Estimates, from a fitted model

compound | ML-estimated elastic constant C11 [GPa]
Zr4Te2Ge3O20, 313
LiGdSe2, 84
In9As7P2, 90
Zn0.29Ni0.71Fe2O4, 257
Gd0.29Y0.71VO4, 225
NaCr2Ag3O8, 85
TiV2Fe2O10, 208
SnMg0.59Nb0.41O3, 148
TlI3, 15.6
Mn2.43Fe0.47Ca0.12Ga0.198Al1.782Si3O12, 304
Im-3 DyRu4In12, 158
Mn0.38Co1.62O, 240
CsKCl2, 37.9
Fe0.1Re0.9, 563
Y6Nb2AlPO18, 237
BrGa, 34.2